Calculated results with some random noise added

Ti substituting for Zr in monoclinic ZrO2 [P21/c] was studied in approximate HSE06, where its location of ε(+1/0) above the valence band edge equals 0.22 eV. The Ga_Ge-N_O pair in rutile GeO2 [P42/mnm] was studied in approximate HSE06, where its binding energy (positive if they attract) (Ga_Ge(-1) + N_O(0) → Ga_Ge–N_O(-1)) equals 0.49 eV. Within approximate r2SCAN, sulfur migration by the vacancy mechanism in Si [Fd-3m] (diamond-cubic, on Si's site, paired with a vacancy of Si, charge 0) (remark: By r2SCAN's final energies the form with 2 unpaired electrons is 0.03 eV lower, but its own barrier failed a test; By HSE06's final energies the form with 2 unpaired electrons is 0.12 eV lower, but its own barrier failed a test) is found to have an activation energy for migration (in all three dimensions) of 2.35 eV. C substituting for Si paired with substitutional C on the Si site at nearest-neighbour distance in alpha-quartz SiO2 [P3221] was studied in approximate HSE06 (remark: C_Si–C_Si(0) may not be converged; the host may rearrange around C_Si–C_Si(-1)), where its ε(0/-1) above the valence band maximum equals 6.24 eV.